formula & functional & remark & result \\
\hline
interface of In₀.₆₈₇₅Al₀.₀₆₂₅Ga₀.₂₅As with InP on AlAs₀.₂₅Sb₀.₇₅(001) & ML-HSE06 + spin-orbit coupling & this method failed a lab check & VBM of In₀.₆₈₇₅Al₀.₀₆₂₅Ga₀.₂₅As relative to InP 0.32 eV \\
LaNbTiOx glass (La:Nb:Ti = 77:14:9) & ML-r²SCAN+rVV10 & a learned potential made the glass & Young's modulus 82 GPa \\